# Surrogate-model predictions for known or invented materials

Calculations on amorphous Si67Pt25B8 oxide with ML-r²SCAN with HSE06's shift (remark: a learned potential made the glass; this method failed a lab check) yield a predicted Tauc optical gap of 4.66 eV. Calculations on Zn₃Sn₂Bi (P6̄2m) with ML-DFT (PBEsol) yield an electrical resistivity at 300 K of 18.7 μΩ cm. Calculations on diamond(111) covered by ReB₂ with ML-r2SCAN meta-GGA yield an interfacial energy γ of 4.34 J/m². With ML-r²SCAN+rVV10, we obtain for a-Si₂₈.₄Zr₇La₁.₅O₄₂.₉N₂₀.₂ (remark: a learned potential made the glass) a gravimetric density of 3.33 g/cm³. With ML-r²SCAN+rVV10, we obtain for Sr₈AsN₄(010) (C2/m) a vacuum work function of 2.55 eV. Calculations on Al₂TeS₄(100) (I4/m) (from the bulk band edges) with ML-r²SCAN+rVV10 yield an ionisation energy of 6.40 eV. Calculations on SrGeTe₂ (R3̄m) with ML-optB86b-vdW yield a formation energy from the elements of -0.85 eV per atom. With ML-HSE06 hybrid DFT, we obtain for Zr₂In₂BiAu₂Se₂S₇ (P1̄) a predicted band-gap energy of 0.00 eV. Calculations on the NaLuS₂(0001) [R3̄m]/Ba₃Nb₂O₈(0001) [R3̄m] heterojunction with ML-r²SCAN+rVV10 with HSE06 band edges yield a valence band offset of NaLuS₂ with respect to Ba₃Nb₂O₈ of 1.98 eV. Calculations on LaTi₆Ni₉Pd₂Rh (P2/m) with ML-r2SCAN meta-GGA yield a B0 of 159 GPa. With ML-r²SCANh, we obtain for Ba₃YbP₅W₂O₂₃ (C2/c) an ion-clamped dielectric constant of 2.91. With ML-r2SCAN meta-GGA, we obtain for LaDyLu₂Se₄ (P4₂/mcm) a modulus of rigidity of 38.0 GPa. With ML-r²SCAN+rVV10, we obtain for PdBi₂/1L-α-In₂Se₃ (tetrahedral In down) a Wad (unrelaxed) of 0.32 J/m². With ML-r²SCAN+rVV10, we obtain for Bi(011̄2)/1L-arsenene a Wad (unrelaxed) of 0.34 J/m². With ML-r2SCAN meta-GGA, we obtain for Ba₃In₂Si₃ (P6̄2m) a predicted band-gap energy of 0.00 eV. Calculations on TaCu (C2) with ML-PBEsol+SOC yield an electrical resistivity at 300 K of 28.7 μΩ cm.